Surrogate-model predictions for real and hypothetical materials (not calculations).

a-Ta–Hf–Al–O (25 at.% Ta, 2.7 at.% Hf, 1.8 at.% Al and 70.5 at.% O) / ML-r2SCAN+rVV10 (remark: a learned potential made the glass) / modulus of elasticity in tension: 95 GPa
ZrPbP metallic glass (atomic ratio Zr:Pb:P = 63:32:5) / ML-r²SCAN (remark: a learned potential made the glass; the modulus is about 15% above a fully relaxed glass's) / modulus of elasticity in tension: 70 GPa
amorphous Si71Ti15Al14 oxynitride with 25% N / ML-r2SCAN+rVV10 (remark: a learned potential made the glass) / modulus of elasticity in tension: 114 GPa
a-Sr–Sn–Al–O (28.9 at.% Sr, 10.1 at.% Sn, 4.8 at.% Al and 56.2 at.% O) / ML-r2SCAN+rVV10 (remark: a learned potential made the glass) / modulus of elasticity in tension: 68 GPa
a-Ga–Al–Si–O–N (17.7 at.% Ga, 16 at.% Al, 9.5 at.% Si, 31.2 at.% O and 25.6 at.% N) / ML-r2SCAN+rVV10 (remark: a learned potential made the glass) / modulus of elasticity in tension: 157 GPa
a-Al–Ti–Si–O (22.2 at.% Al, 10 at.% Ti, 4.8 at.% Si and 63 at.% O) / ML-r2SCAN+rVV10 (remark: a learned potential made the glass) / modulus of elasticity in tension: 133 GPa
amorphous Mg86Zr7P4Co3 / ML-r²SCAN (remark: a learned potential made the glass; the modulus is about 15% above a fully relaxed glass's) / modulus of elasticity in tension: 45.2 GPa
amorphous Si66Ba20La8Al6 oxynitride with 46% N / ML-r2SCAN+rVV10 (remark: a learned potential made the glass) / modulus of elasticity in tension: 97 GPa
amorphous Si74Al26 oxynitride with 19% N / ML-r2SCAN+rVV10 (remark: a learned potential made the glass) / modulus of elasticity in tension: 110 GPa
a-AlGeSbSe (atomic ratio Al:Ge:Sb:Se = 40:20:18:22) / ML-r2SCAN+rVV10 (remark: a learned potential made the glass) / modulus of elasticity in tension: 61 GPa
a-Zn–In–O (28.8 at.% Zn, 16.9 at.% In and 54.2 at.% O) / ML-r2SCAN+rVV10 (remark: a learned potential made the glass) / modulus of elasticity in tension: 98 GPa
amorphous Al57Sr27Hf16 oxynitride with 46% N / ML-r2SCAN+rVV10 (remark: a learned potential made the glass) / modulus of elasticity in tension: 118 GPa